# ML estimates for materials that may not exist

Task: estimate the ML-r²SCAN+U result for BaPa(PO4)2 [C2/c].
Answer: ΔHf -3.20 eV/atom

Q: What does ML-DFT (r2SCAN) give for cubic MgAl₆Pt [Fm3̄m]?
A: The ΔHf is -0.27 eV/atom.

Task: estimate the ML-DFT (r2SCAN) result for tetragonal Nb₄MnFe [P4/mmm].
Answer: ΔHf 0.05 eV/atom

Q: What does ML-DFT (r2SCAN) give for tetragonal AlV₄GaRu₂ [I4/mmm]?
A: The ΔHf is -0.40 eV/atom.

Task: estimate the ML-DFT (r2SCAN) result for triclinic Hf₆PdGa [P1̄].
Answer: ΔHf -0.28 eV/atom

Q: What does ML-r²SCAN+rVV10 give for orthorhombic Sr₆FePt [Amm2]?
A: The ΔHf is -0.13 eV/atom.

Task: estimate the ML-DFT (r2SCAN) result for monoclinic Ca₆ZnGa₃ [P2₁/m].
Answer: ΔHf -0.36 eV/atom

Q: What does ML-DFT (r2SCAN) give for orthorhombic Y₂PdIrSi₄ [Imm2]?
A: The ΔHf is -0.94 eV/atom.